Estimates, from a fitted model

Columns: ML-estimated thermal conductivity [W m⁻¹ K⁻¹]; ML-estimated bulk modulus K [GPa]; ML-estimated Debye temperature [kelvins]; ML-estimated volume per atom [Å³ per atom]; ML-estimated energy of formation [eV/atom]
NaHo(SO4)2, 2.52, 61, 395, 12.6, -2.33
Cs3BaFeNb4O14, 1.24, 83, 338, 15.6, -2.72
Nb0.05Er0.95Cl3, 1.29, 19.7, 181, 29, -2.51
orthorhombic BeSb (Pbca), 13.5, 70, 359, 19.0, -0.02
In3Si15N23, 15.5, 201, 765, 11.2, -1.08
CuOsIn, 16.8, 155, 265, 15.8, 0.13
NbNiSb, 7.7, 142, 298, 17.7, -0.36
CoB2.1P0.9, 21.7, 209, 729, 9.0, -0.37
cubic ZrSiCo (F-43m), 7.6, 168, 452, 14.9, -0.87
BaYF5, 2.42, 68, 332, 14.7, -4.35
K9BiS6, 0.86, 21.2, 210, 31, -1.19
orthorhombic Tl0.46Sb1.54Se2.73S0.27 (Pnma), 0.57, 28.1, 162, 27, -0.26
Zn0.97Be0.03Te, 7.8, 51, 228, 28, -0.59
Bi4GeS7, 0.72, 41.8, 205, 25, -0.34
LiGd2F7, 2.78, 81, 354, 12.6, -4.13
SrFPbBiS2.7O0.3, 0.88, 49.0, 208, 23, -1.53
LuHS, 5.6, 98, 352, 14.6, -1.64
InCu0.748Ag0.1Te2Au0.132, 1.68, 42.0, 186, 30, -0.31
Sb0.02As1.98Se3, 1.22, 18.3, 182, 26, -0.17
YbNi2Si, 18.8, 133, 292, 14.5, -0.67
Na3TaSe4, 0.81, 20.4, 160, 26, -1.13
KY(CrO4)2, 3.59, 59, 342, 14.7, -2.33
NdBiSe2O, 1.42, 64, 198, 24, -1.74
BeAl1.92Cr0.08O4, 20.3, 234, 1009, 8.3, -3.37